Machine-learning estimates, not calculations

{"formula": "HfSiO4", "sg": "I4_1/amd", "case": "P on the O site neighboring Mg on the Hf site", "xc": "estimated hybrid DFT (HSE06)", "binding energy for Mg_{Hf}^{0} + P_{O}^{5+} -> (Mg_{Hf}–P_{O})^{5+} (> 0 is attractive) [eV]": 4.08}
{"formula": "α-Al2O3", "case": "Cu interstitial neighboring Cl on the O site", "xc": "surrogate hybrid DFT (HSE06)", "binding energy for Cl_{O}^{+} + Cu_{i}^{2+} -> (Cl_{O}–Cu_{i})^{3+} (> 0 is attractive) [eV]": -0.49}